Within ML-r²SCAN with hybrid band edges, the amorphous Ta0.6Ti0.4O2.3/GaN interface (remark: a learned potential made the glass; this method failed a lab check) is found to have a CBO (Ta0.6Ti0.4O2.3 relative to GaN) of 0.97 eV.

Within ML-r²SCAN with hybrid band edges, the amorphous SiN0.52O1.22/GaAs interface (remark: a learned potential made the glass; this method failed a lab check) is found to have a CBO (Si1O1.22N0.52 relative to GaAs) of 3.32 eV.

the amorphous Ga0.6Ge0.4O1.7/GaN interface was studied in ML-r²SCAN with hybrid band edges (remark: a learned potential made the glass; this method failed a lab check), where its CBO (Ga0.6Ge0.4O1.7 relative to GaN) equals 0.67 eV.

the amorphous Ta0.9Be0.1O2.35/GaP interface was studied in ML-r²SCAN with hybrid band edges (remark: a learned potential made the glass; this method failed a lab check), where its CBO (Ta0.9Be0.1O2.35 relative to GaP) equals 0.67 eV.

the amorphous Mg0.8Si0.2O1.2/4H-SiC interface was studied in ML-r²SCAN with hybrid band edges (remark: a learned potential made the glass; this method failed a lab check), where its CBO (Mg0.8Si0.2O1.2 relative to 4H-SiC) equals 0.67 eV.

amorphous Ga0.6Si0.4O1.7 on GaSb was studied in ML-r²SCAN with hybrid band edges (remark: a learned potential made the glass; this method failed a lab check), where its CBO (Ga0.6Si0.4O1.7 relative to GaSb) equals 1.27 eV.

Within ML-r²SCAN with hybrid band edges, amorphous La0.8Er0.2O1.5 on SiGe3 (remark: a learned potential made the glass; this method failed a lab check; 4f levels left out) is found to have a CBO (La0.8Er0.2O1.5 relative to SiGe3) of 2.44 eV.

Within ML-r²SCAN with hybrid band edges, amorphous Sr0.6Ca0.4O1 on 4H-SiC (remark: a learned potential made the glass; this method failed a lab check) is found to have a CBO (Sr0.6Ca0.4O1 relative to 4H-SiC) of -0.68 eV.